CuMgO2 (space group C2/m), (1 0 -1) face by ML-r²SCAN → ionisation energy 4.9 eV
SrSiAs2 (space group I-42d), (1 0 0) face by ML-r²SCAN → ionisation energy 4.5 eV
K2HfSe3 (space group P21/m), (0 0 1) face by ML-r²SCAN+rVV10 → ionisation energy 3.7 eV
TmSc3O6 (space group P-1), (30-2) surface by ML-r²SCAN+rVV10 (remark: 4f levels left out) → ionisation energy 6.4 eV
Ca3ZrO5 (space group P4/ncc), (1 1 1) face by ML-r²SCAN+U → ionisation energy 4.8 eV
Mn3MoO6 (space group R3), (10-11) face by ML-r²SCAN+U → ionisation energy 4.8 eV
CuScOTe (space group P4/nmm), (1 0 0) face by ML-r²SCAN → ionisation energy 3.8 eV
CdInAlTe4 (space group Cmcm), (1 1 2) face by ML-r²SCAN → ionisation energy 5.5 eV
Bi2Sb2SiO8 (space group P21/m), (3 0 1) face by ML-r²SCAN → ionisation energy 5.5 eV
C3H11MnNO8P2 (space group P-1), (1 0 0) face by ML-r²SCAN → ionisation energy 4.9 eV
PbBe4HfO7 (space group F-43m), (1 1 1) face by ML-r²SCAN → ionisation energy 5.7 eV
BiO2 (space group C2/c), (1 1 0) face by ML-r²SCAN → ionisation energy 5.5 eV